Predictions of a model fitted to DFT for possibly hypothetical materials:

At the ML-r2SCAN level, La4CuAg [P4/mmm] shows a plasmonic quality −ε1/ε2 at 633 nm of 0.4.
According to ML-r2SCAN, Ag4Ru7 [C2/m] has an interband ε2 (2 eV) of 37.